crystal, method, remark, result
Na2HgO2(001) (I4/mmm) deposited on HfO2(100) (Pca21), ML-r2SCAN+rVV10, this method failed a lab check, work of interfacial separation 0.89 J/m2
Bi(01-12) (R-3m)/Cu2ZnSnS4(100) (I-4), ML-r2SCAN+rVV10 with HSE06 band edges, this method failed a lab check, electron barrier height 0.46 eV